Surrogate-model predictions

ML-estimated r2SCAN+rVV10 run on Ac(100) [Fm-3m] deposited on LaAlO3(01-12) [R-3c] (remark: this method failed a lab check: work of separation) finished: W_sep = 1.45 J/m^2
ML-estimated r2SCAN+rVV10 run on PrMg2(111) [Fd-3m] deposited on La2GeI2(0001) [R-3m] (remark: this method failed a lab check: work of separation) finished: W_sep = 0.56 J/m^2
ML-estimated r2SCAN+rVV10 run on P63/mmc InSe(0001) on R-3m Ba3P2O8(0001) finished: W_sep = 0.23 J/m^2
ML-estimated r2SCAN+rVV10 run on AlF3(01−12) with a Li(110) overlayer (remark: this method failed a lab check: a work of adhesion's change between two substrates) finished: W_sep = 1.16 J/m^2
ML-estimated r2SCAN+rVV10 run on Pnma YCuS2(100) on P4/nmm CaHBr(001) finished: W_sep = 0.28 J/m^2
ML-estimated r2SCAN+rVV10 run on P21 Te2O5(100) on Pnnm Bi2O2S(021) finished: W_sep = 0.61 J/m^2
ML-estimated r2SCAN+rVV10 run on C-terminated W2C(110) with an Au(001) overlayer (remark: this method has passed no lab check, and failed one on pairs that react) finished: W_sep = 2.55 J/m^2
ML-estimated r2SCAN+rVV10 run on Er(10-10) [P6_3/mmc] deposited on La3TaO7(100) [Cmcm] (remark: this method failed a lab check: work of separation) finished: W_sep = 1.88 J/m^2
ML-estimated r2SCAN+rVV10 run on Y3TaO7(010) [C222_1] deposited on CaGeN2(001) [I-42d] finished: W_sep = 2.01 J/m^2
ML-estimated r2SCAN+rVV10 run on VB(101) with a Sr(111) overlayer (remark: this method has passed no lab check, and failed one on pairs that react) finished: W_sep = 2.13 J/m^2
ML-estimated r2SCAN+rVV10 run on PbI2(0001) [P6_3mc] deposited on La2O2S(0001) [P-3m1] finished: W_sep = 0.23 J/m^2
ML-estimated r2SCAN+rVV10 run on Ba3MgNb2O9(0001) [P-3m1] deposited on CoAl2O4(111) [Fd-3m] finished: W_sep = 1.09 J/m^2
ML-estimated r2SCAN+rVV10 run on P4/nmm PaAs2(001) on Fd-3m Si(100) (remark: this method failed a lab check: work of separation) finished: W_sep = 1.76 J/m^2
ML-estimated r2SCAN+rVV10 run on Pm-3n Nb3Te(110) on Pa-3 ZnSe2(110) (remark: this method failed a lab check: work of separation) finished: W_sep = 3.69 J/m^2
ML-estimated r2SCAN+rVV10 run on Fe3Si(111) [Fm-3m] deposited on Mo3Si(100) [Pm-3n] finished: W_sep = 4.74 J/m^2
ML-estimated r2SCAN+rVV10 run on ScTe(10-13) [P6_3/mmc] deposited on ThNi2(0001) [P6/mmm] finished: W_sep = 2.9 J/m^2
ML-estimated r2SCAN+rVV10 run on Pnma FeB(110) on Pm-3m Mg3NF3(100) (remark: this method failed a lab check: work of separation) finished: W_sep = 1.29 J/m^2
ML-estimated r2SCAN+rVV10 run on Pnma Pt2Ge3(100) on Pna21 MgSiN2(100) (remark: this method failed a lab check: work of separation) finished: W_sep = 1.92 J/m^2
ML-estimated r2SCAN+rVV10 run on Ca2Ta2O7(100) [Fd-3m] deposited on SrTe(100) [Fm-3m] finished: W_sep = 0.63 J/m^2
ML-estimated r2SCAN+rVV10 run on P63/mmc Dy(0001) on P4/mmm TiAl(001) finished: W_sep = 3.13 J/m^2
ML-estimated r2SCAN+rVV10 run on Pt2Si3(0001) [P6_3/mmc] deposited on Pd(100) [Fm-3m] finished: W_sep = 4.29 J/m^2
ML-estimated r2SCAN+rVV10 run on Au(110) [Fm-3m] deposited on TiO(20-1) [C2/m] finished: W_sep = 2.62 J/m^2
ML-estimated r2SCAN+rVV10 run on Cu3Au(111) [Pm-3m] deposited on Hf(0001) [P6_3/mmc] finished: W_sep = 3.96 J/m^2
ML-estimated r2SCAN+rVV10 run on YCu5(0001) [P6/mmm] deposited on MoO2(100) [P2_1/c] finished: W_sep = 2.15 J/m^2
ML-estimated r2SCAN+rVV10 run on MnIr(110) [P4/mmm] deposited on TiSe2(0001) [P-3m1] finished: W_sep = 1.57 J/m^2
ML-estimated r2SCAN+rVV10 run on P-3m1 PdTe2(0001) on R-3m Ge4As2Te7(0001) (remark: this method failed a lab check: work of separation) finished: W_sep = 0.5 J/m^2
ML-estimated r2SCAN+rVV10 run on ScB2(11-20) [P6/mmm] deposited on BaO2(001) [I4/mmm] (remark: this method failed a lab check: work of separation) finished: W_sep = 2.45 J/m^2
ML-estimated r2SCAN+rVV10 run on I41/amd HfSiO4(110) on R3c LiNbO3(11-20) finished: W_sep = 1.7 J/m^2
ML-estimated r2SCAN+rVV10 run on Nb(110) [Im-3m] deposited on PtCoO2(01-12) [R-3m] finished: W_sep = 4.09 J/m^2
ML-estimated r2SCAN+rVV10 run on PtSn(10-10) [P6_3/mmc] deposited on Mo5Ge3(110) [I4/mcm] finished: W_sep = 2.42 J/m^2
ML-estimated r2SCAN+rVV10 run on LiPd(10-10) [P-6m2] deposited on W(110) [Im-3m] finished: W_sep = 4.03 J/m^2
ML-estimated r2SCAN+rVV10 run on Fd-3m YIr2(110) on Cmc21 Si2N2O(110) (remark: this method failed a lab check: work of separation) finished: W_sep = 2.44 J/m^2